Q: What does ML-HSE06 with spin–orbit coupling give for ZnS0.9375Te0.0625/AlP on Hg0.1875Zn0.8125S(001) (remark: this method failed a lab check)?
A: The CBM of AlP relative to ZnS₀.₉₃₇₅Te₀.₀₆₂₅ is -0.41 eV.

Task: estimate the ML-HSE06 with spin–orbit coupling result for the Hg₀.₅₆₂₅Zn₀.₄₃₇₅S–Cd₀.₅₆₂₅Mg₀.₄₃₇₅S₀.₁₈₇₅Se₀.₈₁₂₅ heterointerface, (001) orientation, at the in-plane lattice constant of In₀.₃₇₅Al₀.₆₂₅As (remark: this method failed a lab check).
Answer: CBM of Cd₀.₅₆₂₅Mg₀.₄₃₇₅S₀.₁₈₇₅Se₀.₈₁₂₅ relative to Hg₀.₅₆₂₅Zn₀.₄₃₇₅S 0.82 eV

Task: estimate the ML-HSE06 with spin–orbit coupling result for the Si₀.₃₇₅Ge₀.₆₂₅–GaAs₀.₆₂₅P₀.₃₇₅ heterointerface, (001) orientation, at the in-plane lattice constant of Ge (remark: this method failed a lab check).
Answer: CBM of GaAs₀.₆₂₅P₀.₃₇₅ relative to Si₀.₃₇₅Ge₀.₆₂₅ 0.30 eV

Q: What does ML-HSE06 with spin–orbit coupling give for the In₀.₅Ga₀.₅Sb–AlAs₀.₉₃₇₅Sb₀.₀₆₂₅ heterointerface, (001) orientation, at the in-plane lattice constant of AlAs (remark: this method failed a lab check)?
A: The CBM of AlAs₀.₉₃₇₅Sb₀.₀₆₂₅ relative to In₀.₅Ga₀.₅Sb is 0.23 eV.

Q: What does ML-HSE06 with spin–orbit coupling give for the Hg₀.₃₁₂₅Zn₀.₆₂₅Cd₀.₀₆₂₅S₀.₆₂₅Se₀.₃₇₅–Zn₀.₈₁₂₅Cd₀.₁₈₇₅S₀.₀₆₂₅Se₀.₉₃₇₅ heterointerface, (110) orientation, at the in-plane lattice constant of In₀.₃₁₂₅Ga₀.₆₈₇₅As (remark: this method failed a lab check)?
A: The CBM of Zn₀.₈₁₂₅Cd₀.₁₈₇₅S₀.₀₆₂₅Se₀.₉₃₇₅ relative to Hg₀.₃₁₂₅Zn₀.₆₂₅Cd₀.₀₆₂₅S₀.₆₂₅Se₀.₃₇₅ is 0.54 eV.

Task: estimate the ML-HSE06 with spin–orbit coupling result for the GaAs₀.₅Sb₀.₅–InAs₀.₉₃₇₅P₀.₀₆₂₅ heterointerface, (001) orientation, at the in-plane lattice constant of InAs (remark: this method failed a lab check).
Answer: CBM of InAs₀.₉₃₇₅P₀.₀₆₂₅ relative to GaAs₀.₅Sb₀.₅ -0.43 eV

Task: estimate the ML-HSE06 with spin–orbit coupling result for the InAs–In₀.₁₈₇₅Ga₀.₈₁₂₅P heterointerface, (110) orientation, at the in-plane lattice constant of AlAs₀.₁₂₅P₀.₈₇₅ (remark: this method failed a lab check).
Answer: CBM of In₀.₁₈₇₅Ga₀.₈₁₂₅P relative to InAs 1.02 eV

Q: What does ML-HSE06 with spin–orbit coupling give for Si0.1875Ge0.8125/AlAs0.5P0.5 on GaAs(110) (remark: this method failed a lab check)?
A: The CBM of AlAs₀.₅P₀.₅ relative to Si₀.₁₈₇₅Ge₀.₈₁₂₅ is -0.12 eV.

Task: estimate the ML-HSE06 with spin–orbit coupling result for the In₀.₆₈₇₅Ga₀.₃₁₂₅As–AlAs₀.₁₂₅P₀.₂₅Sb₀.₆₂₅ heterointerface, (110) orientation, at the in-plane lattice constant of Cd₀.₀₆₂₅Mg₀.₉₃₇₅Se (remark: this method failed a lab check).
Answer: CBM of AlAs₀.₁₂₅P₀.₂₅Sb₀.₆₂₅ relative to In₀.₆₈₇₅Ga₀.₃₁₂₅As 0.93 eV

Q: What does ML-HSE06 with spin–orbit coupling give for Al0.875Ga0.125N/In0.1875Al0.1875Ga0.625N on GaN(0001) (remark: this method failed a lab check)?
A: The CBM of In₀.₁₈₇₅Al₀.₁₈₇₅Ga₀.₆₂₅N relative to Al₀.₈₇₅Ga₀.₁₂₅N is -1.41 eV.

Q: What does ML-HSE06 with spin–orbit coupling give for Ge0.90625Sn0.09375/Si0.96875Sn0.03125 on Si0.6875Ge0.3125(001) (remark: this method failed a lab check)?
A: The CBM of Si₀.₉₆₈₇₅Sn₀.₀₃₁₂₅ relative to Ge₀.₉₀₆₂₅Sn₀.₀₉₃₇₅ is -0.43 eV.

Task: estimate the ML-HSE06 with spin–orbit coupling result for ZnS0.3125Te0.6875/In0.6875Al0.3125As0.4375P0.5625 on GaAs(001) (remark: this method failed a lab check).
Answer: CBM of In₀.₆₈₇₅Al₀.₃₁₂₅As₀.₄₃₇₅P₀.₅₆₂₅ relative to ZnS₀.₃₁₂₅Te₀.₆₈₇₅ -0.35 eV

Task: estimate the ML-HSE06 with spin–orbit coupling result for the Si₀.₁₂₅Ge₀.₈₇₅–Si₀.₅₃₁₂₅Ge₀.₄₆₈₇₅ heterointerface, (001) orientation, at the in-plane lattice constant of GaAs (remark: this method failed a lab check).
Answer: CBM of Si₀.₅₃₁₂₅Ge₀.₄₆₈₇₅ relative to Si₀.₁₂₅Ge₀.₈₇₅ -0.34 eV

Q: What does ML-HSE06 with spin–orbit coupling give for the Cd₀.₁₂₅Mg₀.₈₇₅S–Cd₀.₄₃₇₅Mg₀.₅₆₂₅S₀.₈₁₂₅Se₀.₁₈₇₅ heterointerface, (110) orientation, at the in-plane lattice constant of Ge (remark: this method failed a lab check)?
A: The CBM of Cd₀.₄₃₇₅Mg₀.₅₆₂₅S₀.₈₁₂₅Se₀.₁₈₇₅ relative to Cd₀.₁₂₅Mg₀.₈₇₅S is -0.49 eV.

Task: estimate the ML-HSE06 with spin–orbit coupling result for Zn0.8125Mg0.1875Se/Si0.96875Ge0.03125 on Si0.75Ge0.25(001) (remark: this method failed a lab check).
Answer: CBM of Si₀.₉₆₈₇₅Ge₀.₀₃₁₂₅ relative to Zn₀.₈₁₂₅Mg₀.₁₈₇₅Se -0.38 eV

Q: What does ML-HSE06 with spin–orbit coupling give for MgS0.625Se0.125Te0.25/Zn0.5Cd0.5Se on InP(110) (remark: this method failed a lab check)?
A: The CBM of Zn₀.₅Cd₀.₅Se relative to MgS₀.₆₂₅Se₀.₁₂₅Te₀.₂₅ is -1.01 eV.

Q: What does ML-HSE06 with spin–orbit coupling give for the Al₀.₃₇₅Ga₀.₆₂₅Sb–GaP₀.₅Sb₀.₅ heterointerface, (110) orientation, at the in-plane lattice constant of Ge (remark: this method failed a lab check)?
A: The CBM of GaP₀.₅Sb₀.₅ relative to Al₀.₃₇₅Ga₀.₆₂₅Sb is 0.32 eV.

Q: What does ML-HSE06 with spin–orbit coupling give for the In₀.₈₇₅Ga₀.₁₂₅As–Al₀.₃₁₂₅Ga₀.₆₈₇₅Sb heterointerface, (001) orientation, at the in-plane lattice constant of In₀.₇₅Al₀.₂₅As (remark: this method failed a lab check)?
A: The CBM of Al₀.₃₁₂₅Ga₀.₆₈₇₅Sb relative to In₀.₈₇₅Ga₀.₁₂₅As is 1.19 eV.

Task: estimate the ML-HSE06 with spin–orbit coupling result for Zn0.5625Cd0.4375S0.125Se0.875/In0.8125Al0.125Ga0.0625As0.875Sb0.125 on In0.375Ga0.625As(001) (remark: this method failed a lab check).
Answer: CBM of In₀.₈₁₂₅Al₀.₁₂₅Ga₀.₀₆₂₅As₀.₈₇₅Sb₀.₁₂₅ relative to Zn₀.₅₆₂₅Cd₀.₄₃₇₅S₀.₁₂₅Se₀.₈₇₅ -0.25 eV

Task: estimate the ML-HSE06 with spin–orbit coupling result for the InSb–AlAs₀.₁₈₇₅Sb₀.₈₁₂₅ heterointerface, (001) orientation, at the in-plane lattice constant of In₀.₈₇₅Al₀.₁₂₅As (remark: this method failed a lab check).
Answer: CBM of AlAs₀.₁₈₇₅Sb₀.₈₁₂₅ relative to InSb 0.52 eV

Task: estimate the ML-HSE06 with spin–orbit coupling result for Hg0.6875Zn0.3125S/Zn0.625Cd0.375S on Ge(110) (remark: this method failed a lab check).
Answer: CBM of Zn₀.₆₂₅Cd₀.₃₇₅S relative to Hg₀.₆₈₇₅Zn₀.₃₁₂₅S 1.00 eV

Q: What does ML-HSE06 with spin–orbit coupling give for Al0.4375Ga0.5625N/Cd0.0625Zn0.9375O on GaN(0001) (remark: this method failed a lab check)?
A: The CBM of Cd₀.₀₆₂₅Zn₀.₉₃₇₅O relative to Al₀.₄₃₇₅Ga₀.₅₆₂₅N is -1.07 eV.

Q: What does ML-HSE06 with spin–orbit coupling give for GaAs/In0.125Al0.875As on InAs(110) (remark: this method failed a lab check)?
A: The CBM of In₀.₁₂₅Al₀.₈₇₅As relative to GaAs is 0.84 eV.

Q: What does ML-HSE06 with spin–orbit coupling give for Al0.75Ga0.25As0.3125P0.5625Sb0.125/Si0.15625Ge0.84375 on Si0.5Ge0.5(110) (remark: this method failed a lab check)?
A: The CBM of Si₀.₁₅₆₂₅Ge₀.₈₄₃₇₅ relative to Al₀.₇₅Ga₀.₂₅As₀.₃₁₂₅P₀.₅₆₂₅Sb₀.₁₂₅ is 0.13 eV.